# Neural-network predictions for materials that may not exist (not first-principles results)

We ran ML-r2SCAN on Mg4Ir2InGe (space group P-6m2) and found that its density is 7.7 g/cm³. When NaBe<sub>2</sub>Ag<sub>3</sub>Ge<sub>2</sub>Se<sub>8</sub> (space group P-1) is calculated with ML-HSE06, of the electrons alone, at long wavelengths, the refractive index is 2.5. When BaAuPd2Ga (space group I4mm) is calculated with ML-r2SCAN, the rms Fermi velocity is 6.1 ×10⁵ m/s. We ran ML-r2SCAN on CsW<sub>2</sub>O<sub>6</sub> (space group Cmmm) and found that its interband ε2 (3 eV) is 0.32. When YFeCuMg<sub>2</sub> (space group I-4m2) is calculated with ML-r2SCAN, the transverse sound speed is 2.3 km/s. We ran ML-r2SCAN on Tl3Cr7Cu9GeB3 (space group P4/m) and found that its longitudinal sound speed is 4.4 km/s. We ran ML-r2SCAN on Ti2Re5Al (space group I41/amd) and found that its size of the spin polarisation at Fermi level is 2 %. When Sc2Cr4Zn3C3 (space group C2/c) is calculated with ML-r2SCAN+rVV10, the largest atomic moment is 1.5 μB.